Output of a DFT surrogate for possibly hypothetical materials (not calculations).

When Ag2PdBi4 in R-3m is calculated with ML-r²SCAN, the rms band velocity at the Fermi level is 9.1 ×10⁵ m/s.